Neural-network predictions for possibly hypothetical materials

an ML model of a dielectric-dependent hybrid + spin-orbit coupling run on interface of SrTi₀.₂₅Zr₀.₇₅O₃ with SrSnO₃ grown on Sr₀.₅Pb₀.₅ZrO₃(001) (remark: this method failed a lab check) finished: barrier height for holes going from the first layer to the second layer = 0.33 eV
an ML model of a dielectric-dependent hybrid + spin-orbit coupling run on β-Al0.5In0.25Ga1.25O3/β-Al0.75Ga1.25O3 on β-Al0.75In0.25GaO3(001) (remark: this method failed a lab check) finished: barrier height for holes going from the first layer to the second layer = 0.11 eV
an ML model of a dielectric-dependent hybrid + spin-orbit coupling run on interface of PbHfO₃ with SrTiO₃ grown on YAl₀.₂₅Lu₀.₇₅O₃(001) (remark: this method failed a lab check) finished: barrier height for holes going from the first layer to the second layer = 0.53 eV
an ML model of a dielectric-dependent hybrid + spin-orbit coupling run on β-In0.25Ga1.75O3/β-AlGaO3 on β-Al0.25In0.5Ga1.25O3(010) (remark: this method failed a lab check) finished: barrier height for holes going from the first layer to the second layer = -0.05 eV
an ML model of a dielectric-dependent hybrid + spin-orbit coupling run on interface of LaAlO₃ with CaTi₀.₂₅Zr₀.₇₅O₃ grown on CaHf₀.₅Sn₀.₅O₃(001) (remark: this method failed a lab check) finished: barrier height for holes going from the first layer to the second layer = 0.36 eV
an ML model of a dielectric-dependent hybrid + spin-orbit coupling run on La0.5Bi0.5GaO3/LaAl0.75In0.25O3 on CaSnO3(001) (remark: this method failed a lab check) finished: barrier height for holes going from the first layer to the second layer = 0.70 eV
an ML model of a dielectric-dependent hybrid + spin-orbit coupling run on interface of β-Al₁.₂₅In₀.₂₅Ga₀.₅O₃ with β-In₀.₅Al₁.₅O₃ grown on β-In₀.₅Ga₁.₅O₃(010) (remark: this method failed a lab check) finished: barrier height for holes going from the first layer to the second layer = 0.12 eV
an ML model of a dielectric-dependent hybrid + spin-orbit coupling run on interface of β-Al₁.₂₅In₀.₅Ga₀.₂₅O₃ with β-In₀.₅Al₁.₅O₃ grown on β-Al₀.₇₅Ga₁.₂₅O₃(2̄01) (remark: this method failed a lab check) finished: barrier height for holes going from the first layer to the second layer = 0.16 eV